README: all listed values are machine-learned estimates of what the stated method would give and should not be cited as calculations or measurements. Some random noise has been added.

Estimated HSE06 hybrid DFT puts the binding energy (positive if they attract) (between neutral defects) for an interstitial platinum atom next to silicon on the tellurium site (Ptᵢ–Si_Te) in CdTe (cadmium telluride) at 1.9 eV.
The entry for a B–Ta defect pair (B_i–Ta_Si) in Si records the estimated HSE06 hybrid DFT pairing energy (energy released on pairing) for neutral pair from neutral constituents as 1.8 eV.
Density functional theory with estimated r2SCAN meta-GGA puts the work of separation after relaxation for a layer of AgMg(110) on a substrate of N-ended ditantalum nitride (11-21) with 5.9e14 atoms/cm² of H sandwiched between them (remark: not checked against measurements) at 1.25 J/m^2.
Next is the complex formed by the sulfur interstitial and oxygen at a substitutional site in diamond-cubic Ge (Fd-3m, no. 227), where estimated HSE06 hybrid DFT puts the complex binding energy for neutral pair from neutral constituents (isolated defects minus complex) at about 2.19 eV.
The value we adopt for the estimated r2SCAN+rVV10 film-substrate work of separation (including relaxation, with the impurity remaining on the surface where it is more stable) of a layer of yttrium(0001) on a substrate of tantalum hemicarbide (01-11) with Cl at a coverage of 1.17 ML sandwiched between them (remark: this method has passed no lab check, and failed one on pairs that react) is 1.0 J/m^2.
For niobium(110) in contact with tetragonal zirconia-type zirconia(101) across an interface containing 4.4e14 atoms/cm² of F (remark: this method failed a lab check: a work of adhesion's change between two substrates), we find the estimated r2SCAN+rVV10 work of separation (relaxed, with the impurity staying on whichever surface gives the lower energy) to be about 1.19 J/m^2.
Estimated HSE06 hybrid DFT | the Naᵢ-Znᵢ complex in theta-Al₂O₃ | binding energy (positive if they attract) (between neutral defects) | about 0.25 eV
Next is the Hf-Cu pair (Hf_{i}–Cu_{i}) in A-lanthanum sesquioxide, where estimated HSE06 hybrid DFT puts the E_bind (positive = bound) for neutral defects at 0.2 eV.
The short answer is that the estimated r2SCAN meta-GGA relaxed work of adhesion for the bismuth(0001)/Ta-ended tantalum diboride (0001) interface after the addition of a sheet density of 8.9e14 C atoms per cm² (remark: not checked against measurements) is 0.54 J/m^2.
